Within ML-DFT-r2SCAN, Ho$_{3}$GaS$_{6}$ (Cmc2$_{1}$, orthorhombic) is found to have a static dielectric constant of 12.9.
Within ML-DFT-r2SCAN, BaPd$_{2}$S$_{3}$ (R$\bar{3}$c, rhombohedral) is found to have a static dielectric constant of 16.8.